Surrogate-model predictions for materials that may not exist:

Crystal  Space group  System  Theory  Remark  Result
S3Sr2Zn  Pnma, #62  substitutional Dy impurity at the Sr site (DySr), in the growth environment that most promotes this defect  ML-r2SCAN with HSE06 band edges  further charges may be stable  formation energy for EF in the middle of the band gap -0.1 eV
MgO4Rh2  I41/amd, #141  -  ML-HSE06  -  predicted band-gap energy 3.0 eV
amorphous B76Ta15Mg9 oxide  -  -  ML-r2SCAN+rVV10  a learned potential made the glass  Young modulus 49 GPa
BiOF(001) on a Ba2AsBr(01-12) (R-3m) substrate, fit 2  -  -  ML-r2SCAN+rVV10 with HSE06 band edges  -  valence band discontinuity ΔEv (positive if higher in the film) -3.6 eV
Hf4Pd3Rh(1 0 0) surface  Pm, #6  -  ML-r2SCAN  -  E_surf 1.8 J m⁻²
Bi2O3(10-1)/PbSe(100) interface  -  -  ML-r2SCAN+rVV10  this method failed a lab check  W_sep 0.4 J m⁻²
Si0.46875Ge0.53125/Ge on Si0.9375Ge0.0625(001)  -  -  ML-HSE06 with spin–orbit coupling  this method failed a lab check  conduction band discontinuity ΔEc (positive if higher in the second layer) 0.2 eV
Pt(110)/CoAsS(010) contact  -  -  ML-r2SCAN+rVV10 with HSE06 band edges  this method failed a lab check  electron injection barrier 0.8 eV